According to ML-r2SCAN+rVV10, the interface between CoAl (110) and Li₃PO₄ (010) (remark: this method failed a lab check) has a separation work of 0.5 J m⁻².
According to ML-HSE06 with spin-orbit coupling where it matters, over all directions, BiHoO4 (space group P2/c) (carriers: electrons) has a me* of 0.4 mₑ.
At the ML-HSE06 level, the (0001) surface of Sr3HgTa2O9 (space group P-3m1) (from the bulk band edges) shows an ionization potential (IP) of 5.1 eV.
At the ML-r2SCAN+rVV10 with HSE06 band edges level, the interface between Os (0001) and ZnF₂ (100) shows a Schottky barrier to the conduction band of 2.2 eV.
According to ML-r²SCAN, the (150) face of orthorhombic NiWP₂ (space group Cmcm, #63) has a specific surface energy of 1.5 J m⁻².
At the ML-r²SCAN level, cubic Pd₄Ir₄Cu₃YEuBa₃ (space group F4̄3m, #216) shows a plasma frequency of 2.4 eV.
At the ML-r²SCAN level, AcSiBAsO7 (space group C2/c) shows an electronic contribution to the dielectric constant from r2SCAN of 3.3.
At the ML-r2SCAN+U level, triclinic Bi₂NiZnNb₃O₁₂ (space group P1̄, #2) shows a me* of 4 mₑ.